Surrogate-model predictions

{"formula": "rutile SnO2", "sg": "P42/mnm", "case": "Mg on Sn's site next to interstitial Na", "xc": "ML-predicted HSE06", "complex binding energy (neutral pair from neutral constituents, positive = bound) [eV]": 2.8}
{"formula": "zircon-type ZrSiO4", "case": "Se incorporated on the O sublattice adjacent to Sn incorporated on the Zr sublattice", "xc": "ML-HSE06", "complex binding energy (Se_O[0] + Sn_Zr[0] -> (Se_O-Sn_Zr)[0], positive = bound) [eV]": 0.41}
{"formula": "hafnium zirconium oxide HfZrO4", "sg": "Pc, no. 7", "case": "As incorporated on the O sublattice adjacent to Ti incorporated on the Zr sublattice, an ordered alloy", "xc": "surrogate HSE06", "complex binding energy (As_O[-1] + Ti_Zr[0] -> (As_O-Ti_Zr)[-1], positive = bound) [eV]": 0.66}
{"formula": "B1 N1", "sg": "F-43m, no. 216", "case": "C incorporated on the B sublattice adjacent to Nb incorporated on the B sublattice", "xc": "ML-HSE06", "complex binding energy (C_B[+1] + Nb_B[0] -> (C_B-Nb_B)[+1], positive = bound) [eV]": 0.61}